Predictions of a model fitted to DFT for real and hypothetical materials (not simulated directly).

CsC₆HO₄Br₂·2H₂O (P2₁/c)
functional: ML-r2SCAN+rVV10
me*: 4 m_e

Rb₄BeTlBr₆Cl (P6₃/m)
functional: ML-r2SCAN+rVV10
me*: 0.9 m_e